ML-r2SCAN, against HSE06's band edges gives a Si dopant on a Te site (Si_Te) in ordered ZnTe₀.₈₇₅S₀.₁₂₅ (No. 216) a depth of the defect's deepest level from the nearer band edge of 0.72 eV. ML-r2SCAN, against HSE06's band edges predicts that a Th dopant on a Ta site (Th_Ta) in L-Ta₃LiO₈ has a depth of the defect's deepest level from the nearer band edge of 1.20 eV. ML-r2SCAN+rVV10, against HSE06's band edges predicts that Be on Al's site in AgAlSeS (P1) has a depth of the defect's deepest level from the nearer band edge of 0.448 eV. ML-r2SCAN, against HSE06's band edges predicts that a Se interstitial (Seᵢ) in barium molybdate(VI) (No. 88) has a depth of the defect's deepest level from the nearer band edge of 2.32 eV. ML-r2SCAN+rVV10, against HSE06's band edges predicts that a Zn interstitial (Znᵢ) in Bi₂LaLi₂Na (No. 164) has a depth of the defect's deepest level from the nearer band edge of 0.159 eV. ML-r2SCAN, against HSE06's band edges predicts that a Sn dopant on an As site (Sn_As) in TaAsO₄ (No. 82) has a depth of the defect's deepest level from the nearer band edge of 2.07 eV. ML-r2SCAN, against HSE06's band edges gives a Fe interstitial (Feᵢ) in carborundum (No. 186) a depth of the defect's deepest level from the nearer band edge of 1.24 eV. ML-r2SCAN, against HSE06's band edges gives Mg on La's site in LaSc3O6 (Ia-3) a depth of the defect's deepest level from the nearer band edge of 1.03 eV. ML-r2SCAN, against HSE06's band edges predicts that a Ca dopant on a Ti site (Ca_Ti) in zinc metatitanate (No. 161) has a depth of the defect's deepest level from the nearer band edge of 0.96 eV. ML-r2SCAN, against HSE06's band edges predicts that an As dopant on a Cr site (As_Cr) in Cr₃Bi₂O₁₂ (No. 14) has a depth of the defect's deepest level from the nearer band edge of 0.90 eV. ML-r2SCAN, against HSE06's band edges gives a Co interstitial (Coᵢ) in BeBaO₂ (No. 64) a depth of the defect's deepest level from the nearer band edge of 2.35 eV. ML-r2SCAN, against HSE06's band edges predicts that a N dopant on an O site (N_O) in scandium orthovanadate (No. 141) has a depth of the defect's deepest level from the nearer band edge of 2.01 eV. ML-r2SCAN, against HSE06's band edges gives a Co dopant on an Y site (Co_Y) in WYN₃ (No. 15) a depth of the defect's deepest level from the nearer band edge of 1.33 eV. ML-r2SCAN+rVV10, against HSE06's band edges gives a H interstitial (Hᵢ) in tin(II) sulfide (No. 62) a depth of the defect's deepest level from the nearer band edge of 0.259 eV. ML-r2SCAN, against HSE06's band edges predicts that N on O's site in Hf3ZrO8 (P-1) has a depth of the defect's deepest level from the nearer band edge of 1.82 eV. ML-r2SCAN, against HSE06's band edges predicts that a H interstitial (Hᵢ) in zinc(II) sulfide (No. 186) has a depth of the defect's deepest level from the nearer band edge of 1.37 eV. ML-r2SCAN, against HSE06's band edges predicts that a Ba dopant on an Y site (Ba_Y) in yttrium monosilicate (No. 15) has a depth of the defect's deepest level from the nearer band edge of 1.55 eV. ML-r2SCAN, against HSE06's band edges gives a K dopant on a Ba site (K_Ba) in BaSiS₃ (No. 62) a depth of the defect's deepest level from the nearer band edge of 0.78 eV. ML-r2SCAN+rVV10, against HSE06's band edges predicts that a Mg dopant on an In site (Mg_In) in In₂Ba₄Te₂Se₅ (No. 127) has a depth of the defect's deepest level from the nearer band edge of 0.417 eV. ML-r2SCAN, against HSE06's band edges gives a Li dopant on a Cu site (Li_Cu) in copper(II) titanate (No. 148) a depth of the defect's deepest level from the nearer band edge of 0.71 eV. ML-r2SCAN, against HSE06's band edges gives O vacancy in Li3InO3 (P21/c) a depth of the defect's deepest level from the nearer band edge of 1.66 eV. ML-r2SCAN, against HSE06's band edges predicts that a Ni interstitial (Niᵢ) in Ga₂BeGeN₄ (No. 121) has a depth of the defect's deepest level from the nearer band edge of 1.54 eV. ML-r2SCAN, against HSE06's band edges gives Al on Ti's site in PbLaRhTiO6 (R3) a depth of the defect's deepest level from the nearer band edge of 0.355 eV. ML-r2SCAN+rVV10, against HSE06's band edges predicts that a vanadium dopant on a Mg site in Mg₅P₂Te₂ (No. 164) has a depth of the defect's deepest level from the nearer band edge of 0.52 eV. ML-r2SCAN+rVV10, against HSE06's band edges gives a Pd interstitial (Pdᵢ) in InZnAsSe (No. 160) a depth of the defect's deepest level from the nearer band edge of 0.285 eV. ML-r2SCAN, against HSE06's band edges predicts that a Na dopant on a Rh site (Na_Rh) in MnGeRh₂O₆ (No. 206) has a depth of the defect's deepest level from the nearer band edge of 0.87 eV. ML-r2SCAN+rVV10, against HSE06's band edges predicts that a Mn dopant on a Hf site (Mn_Hf) in Hf₂O₅S (No. 15) has a depth of the defect's deepest level from the nearer band edge of 1.58 eV. ML-r2SCAN, against HSE06's band edges predicts that Co on Al's site in Al2S3 (C2/m) has a depth of the defect's deepest level from the nearer band edge of 1.06 eV. ML-r2SCAN, against HSE06's band edges predicts that an Ir dopant on a Si site (Ir_Si) in dimagnesium silicate (No. 62) has a depth of the defect's deepest level from the nearer band edge of 2.82 eV. ML-r2SCAN, against HSE06's band edges predicts that As on Se's site in Be4Te3Se (P-4m2) has a depth of the defect's deepest level from the nearer band edge of 0.480 eV. ML-r2SCAN, against HSE06's band edges gives an O self-interstitial (Oᵢ) in barium monoxide (No. 225) a depth of the defect's deepest level from the nearer band edge of 1.18 eV. ML-r2SCAN, against HSE06's band edges gives a Ni dopant on an In site (Ni_In) in indium(II) sulfide (No. 58) a depth of the defect's deepest level from the nearer band edge of 0.92 eV.